At the ML-r2SCAN+rVV10 level, the selenium–scandium anti-site defect pair in ScZrSe2 in No. 187 (charge: 0) shows a formation energy of a close antisite pair of 5.9 eV.
According to ML-r2SCAN, the zinc–platinum anti-site defect pair in La3Pt2Zn2 in No. 57 (charge: 0) has a formation energy of a close antisite pair of 0.6 eV.
According to ML-r2SCAN, the zirconium–niobium anti-site defect pair in ZrNbMn2 in No. 139 (charge: 0) has a formation energy of a close antisite pair of 0.0 eV.
At the ML-r2SCAN level, C and Ge on each other's sites in Ge7HC2 in Pa-3 (charge: 0) shows a formation energy of a close antisite pair of 2.9 eV.
According to ML-r2SCAN, the tin–tellurium anti-site defect pair in SrSnTeO6 in No. 149 (charge: 0) has a formation energy of a close antisite pair of 1.8 eV.
At the ML-r2SCAN level, In and Co on each other's sites in Ca2CoIn8 in P4/mmm (charge: 0) shows a formation energy of a close antisite pair of 1.9 eV.
At the ML-r2SCAN level, the calcium–zinc anti-site defect pair in CaZnF4 in No. 140 (charge: 0) shows a formation energy of a close antisite pair of 1.0 eV.
According to ML-r2SCAN, the iron–manganese anti-site defect pair in Fe2MnV in No. 107 (charge: 0) has a formation energy of a close antisite pair of -0.2 eV.
At the ML-r2SCAN level, the rhodium–magnesium anti-site defect pair in Mg2RhO4 in No. 142 (charge: 0) shows a formation energy of a close antisite pair of 1.0 eV.
At the ML-r2SCAN level, Al and Pd on each other's sites in Y4Al9Ni2Pd4 in C2/m (charge: 0) shows a formation energy of a close antisite pair of 0.7 eV.
According to ML-r2SCAN, the yttrium–gold anti-site defect pair in Y2PdAu3 in No. 99 (charge: 0) has a formation energy of a close antisite pair of 2.8 eV.
At the ML-r2SCAN+rVV10 level, the sulfur–selenium anti-site defect pair in ordered MoSe0.5S1.5 in No. 156 (charge: 0) shows a formation energy of a close antisite pair of -0.2 eV.
At the ML-r2SCAN level, the carbon–sulfur anti-site defect pair in C9H5ClN2OS in No. 2 (charge: 0) shows a formation energy of a close antisite pair of 1.8 eV.
At the ML-r2SCAN level, the nickel–tin anti-site defect pair in Dy2NiSn6 in No. 225 (charge: 0) shows a formation energy of a close antisite pair of 1.7 eV.
At the ML-r2SCAN level, Ag and C on each other's sites in Y2IrAgC in P4/mmm (charge: 0) shows a formation energy of a close antisite pair of 3.3 eV.
At the ML-r2SCAN level, the platinum–bismuth anti-site defect pair in Mn6Pt3Bi in No. 11 (charge: 0) shows a formation energy of a close antisite pair of 0.9 eV.
At the ML-r2SCAN+rVV10 level, As and Sb on each other's sites in Hg2Sn2SbAs3 in C2 (charge: 0) shows a formation energy of a close antisite pair of -0.1 eV.
At the ML-r2SCAN level, the tin–titanium anti-site defect pair in TiIn2SnIr2Ru in No. 186 (charge: 0) shows a formation energy of a close antisite pair of 0.7 eV.
At the ML-r2SCAN+rVV10 level, the tin–zirconium anti-site defect pair in ZrSnO3 in No. 148 (charge: 0) shows a formation energy of a close antisite pair of 3.2 eV.
At the ML-r2SCAN level, the rhodium–silicon anti-site defect pair in Rh3Si in No. 194 (charge: 0) shows a formation energy of a close antisite pair of 1.4 eV.
At the ML-r2SCAN level, Li and Nb on each other's sites in LiNb5O8 in P21/c (charge: 0) shows a formation energy of a close antisite pair of 2.3 eV.
At the ML-r2SCAN level, the magnesium–iridium anti-site defect pair in MgIrO3 in No. 15 (charge: 0) shows a formation energy of a close antisite pair of 1.1 eV.
According to ML-r2SCAN, the gallium–bismuth anti-site defect pair in BiGa3O6 in No. 12 (charge: 0) has a formation energy of a close antisite pair of 2.5 eV.
At the ML-r2SCAN level, Pd and Nb on each other's sites in NbPd14Zn in Cm (charge: 0) shows a formation energy of a close antisite pair of 0.5 eV.